Machine-learning estimates, not calculations

A single P atom replacing O in the first coordination shell of one Be atom in place of a host Hf atom in monoclinic HfO2 (P21/c) was studied in estimated HSE06 (remark: shallow levels aren't counted), where its ε(-1/-3) above the valence band maximum equals 3.36 eV.